Formula, Space group, Case, Method, Remark, (0/1−) charge transition level above the VBM [eV]
MgBi₂O₅ (magnesium bismuth oxide), P1, Mg_Bi, ML-r2SCAN with HSE06 band edges, further charges may be stable, 0.71
ZnSiAsP, Cc, S_P, ML-HSE06 hybrid DFT, further charges may be stable, 1.78
zinc metavanadate, C2/m, Zn_V, ML-HSE06 hybrid DFT, further charges may be stable, 1.95
ScNiSb (scandium nickel antimonide), F4̄3m, W_Sb, ML-HSE06 hybrid DFT, further charges may be stable, 0.19
GaCrV₃Se₈ (gallium chromium vanadium selenide), R3m, antisite vanadium on the selenium sublattice, ML-r2SCAN with HSE06 band edges, further charges may be stable, 0.83
CdZnSe₂ (cadmium zinc selenide), P4̄m2, N_Se, ML-r2SCAN+rVV10 with HSE06 band edges, further charges may be stable, 0.11
InAsS₃, Pnma, S_In, ML-r2SCAN+rVV10 with HSE06 band edges, further charges may be stable, 0.99
Ag3Cu3P2S8, P1, N on S's site, ML-r2SCAN with HSE06 band edges, further charges may be stable, 0.27
Ba₂B₄Se₁₃, P2₁/c, Sb_Se, ML-DD-RSH-CAM, further charges may be stable, 1.29
Pt₂Ti₄MgSr₇O₂₀, P4₂/mnm, Va_Sr, ML-DD-RSH-CAM, further charges may be stable, 0.86
Ra₃Si₆O₉N₄, P3, N_Ra, ML-HSE06 hybrid DFT, further charges may be stable, 2.17
InGa₇Nb₈O₃₂ (indium gallium niobium oxide), Cm, Va_O, ML-r2SCAN with HSE06 band edges, further charges may be stable, 4.11
lithium aluminum nitride, P2₁/c, Va_Al, ML-HSE06 hybrid DFT, further charges may be stable, 1.41
chromium antimony trisulfide, Pnma, Crᵢ, ML-DD-RSH-CAM, further charges may be stable, 1.41
Y₄B₆O₁₅, R3, Mg_Y, ML-DD-RSH-CAM, further charges may be stable, 2.45
tellurium(IV) oxide, P2₁2₁2₁, C_O, ML-r2SCAN with HSE06 band edges, further charges may be stable, 2.35
Hf₂RhIrAs₂ (hafnium rhodium iridium arsenide), Pm, C_As, ML-r2SCAN with HSE06 band edges, further charges may be stable, 0.08
rhodium(III) fluoride, Fd3̄m, Va_F, ML-HSE06 hybrid DFT, further charges may be stable, 2.53
Pr₂(HPO₃)₃·H₂O, P2₁/c, Mn_Pr, ML-r2SCAN with HSE06 band edges, further charges may be stable; 4f levels left out, 2.62
Mg2SiO4, Fd-3m, Li on Mg's site, ML-HSE06 hybrid DFT, further charges may be stable, 0.94
Sr₆Ca₂MgTe₉ (strontium calcium magnesium telluride), P3̄m1, Va_Te, ML-r2SCAN with HSE06 band edges, further charges may be stable, 2.55
Ca₂LaNbO₆ (calcium lanthanum niobium oxide), Pc, Fe_Nb, ML-HSE06 hybrid DFT, further charges may be stable, 1.27
bismuth vanadium tetraoxide, P1̄, Si_V, ML-HSE06 hybrid DFT, further charges may be stable, 0.55
GaAlF₆ (gallium aluminum fluoride), R3̄, S_F, ML-r2SCAN with HSE06 band edges, further charges may be stable, 6.14